Machine-learning estimates, not calculations

estimated DFT-HSE06 predicts that a nearest-neighbor C<sub>Ge</sub>–P<sub>Ge</sub> pair in quartz-type GeO<sub>2</sub> has an association energy (neutral defects, energy released on pairing) of 0.55 eV. ML-estimated DFT-HSE06 gives a nearest-neighbor F<sub>i</sub>–K<sub>i</sub> pair in 3C-CSi an association energy (F<sub>i</sub><sup>+</sup> + K<sub>i</sub><sup>+</sup> ⇌ (F<sub>i</sub>–K<sub>i</sub>)<sup>2+</sup>, energy released on pairing) of 0.08 eV. ML-predicted DFT-HSE06 gives Sr on Hf's site next to interstitial Be in monoclinic HfO2 (P21/c) an association energy (Sr<sub>Hf</sub><sup>0</sup> + Be<sub>i</sub><sup>2+</sup> ⇌ (Sr<sub>Hf</sub>–Be<sub>i</sub>)<sup>2+</sup>, energy released on pairing) of 0.35 eV. ML-DFT-HSE06 predicts that a nearest-neighbor In<sub>Zr</sub>–S<sub>O</sub> pair in m-O<sub>2</sub>Zr has an association energy (In<sub>Zr</sub><sup>-</sup> + S<sub>O</sub><sup>4+</sup> ⇌ (In<sub>Zr</sub>–S<sub>O</sub>)<sup>3+</sup>, energy released on pairing) of 1.55 eV. estimated DFT-HSE06 gives a nearest-neighbor Cr<sub>i</sub>–Mn<sub>i</sub> pair in cubic AsGa an association energy (Cr<sub>i</sub><sup>+</sup> + Mn<sub>i</sub><sup>2+</sup> ⇌ (Cr<sub>i</sub>–Mn<sub>i</sub>)<sup>3+</sup>, energy released on pairing) of -0.09 eV. ML-DFT-HSE06 gives a nearest-neighbor Te<sub>N</sub>–Te<sub>N</sub> pair in wurtzite GaN (P6<sub>3</sub>mc, #186) an association energy (neutral defects, energy released on pairing) of -0.31 eV. ML-DFT-HSE06 gives a nearest-neighbor Si<sub>O</sub>–Ti<sub>Zn</sub> pair in wurtzite OZn (P6<sub>3</sub>mc, #186) an association energy (Si<sub>O</sub><sup>0</sup> + Ti<sub>Zn</sub><sup>2+</sup> ⇌ (Si<sub>O</sub>–Ti<sub>Zn</sub>)<sup>2+</sup>, energy released on pairing) of 0.39 eV. surrogate DFT-HSE06 gives a nearest-neighbor Mn<sub>Zr</sub>–Ti<sub>Zr</sub> pair in monoclinic HfO<sub>4</sub>Zr (Pc, #7) (alloy in an ordered configuration) an association energy (Fermi level at the host's own trapped hole's level, energy released on pairing) of -0.07 eV. ML-DFT-HSE06 predicts that a nearest-neighbor Na<sub>Zn</sub>–Ti<sub>Ga</sub> pair in monoclinic GaInO<sub>4</sub>Zn (P2/m, #10) (alloy in an ordered configuration) has an association energy (neutral defects, energy released on pairing) of 3.06 eV. estimated DFT-HSE06 predicts that Ga on Si's site next to Sr on Si's site in Si2N2O (Cmc21) has an association energy (Ga<sub>Si</sub><sup>-</sup> + Sr<sub>Si</sub><sup>2-</sup> ⇌ (Ga<sub>Si</sub>–Sr<sub>Si</sub>)<sup>3-</sup>, energy released on pairing) of -1.37 eV. estimated DFT-HSE06 predicts that a nearest-neighbor Al<sub>C</sub>–Cu<sub>i</sub> pair in cubic diamond (C) has an association energy (Al<sub>C</sub><sup>-</sup> + Cu<sub>i</sub><sup>0</sup> ⇌ (Al<sub>C</sub>–Cu<sub>i</sub>)<sup>-</sup>, energy released on pairing) of 0.4 eV. ML-predicted DFT-HSE06 gives the complex formed by substitutional strontium on the gallium site and vanadium in an interstitial position in zinc-blende GaP (F-43m, #216) an association energy (Sr<sub>Ga</sub><sup>-</sup> + vanadium<sub>i</sub><sup>2+</sup> ⇌ (Sr<sub>Ga</sub>–vanadium<sub>i</sub>)<sup>+</sup>, energy released on pairing) of 1.12 eV. ML-DFT-HSE06 predicts that the complex formed by cobalt in an interstitial position and vanadium in an interstitial position in diamond cubic Si has an association energy (Co<sub>i</sub><sup>+</sup> + vanadium<sub>i</sub><sup>+</sup> ⇌ (Co<sub>i</sub>–vanadium<sub>i</sub>)<sup>2+</sup>, energy released on pairing) of 0.06 eV. ML-predicted DFT-HSE06 gives a nearest-neighbor Ge<sub>Al</sub>–O<sub>i</sub> pair in wurtzite AlN (P6<sub>3</sub>mc, #186) an association energy (neutral defects, energy released on pairing) of 2.18 eV. estimated DFT-HSE06 predicts that a nearest-neighbor Li<sub>Si</sub>–Y<sub>Si</sub> pair in α-quartz O<sub>2</sub>Si has an association energy (neutral defects, energy released on pairing) of 3.28 eV. surrogate DFT-HSE06 gives a nearest-neighbor Li<sub>Ga</sub>–Se<sub>O</sub> pair in monoclinic Ga<sub>2</sub>O<sub>3</sub> an association energy (Li<sub>Ga</sub><sup>+</sup> + Se<sub>O</sub><sup>3+</sup> ⇌ (Li<sub>Ga</sub>–Se<sub>O</sub>)<sup>4+</sup>, energy released on pairing) of 5.52 eV.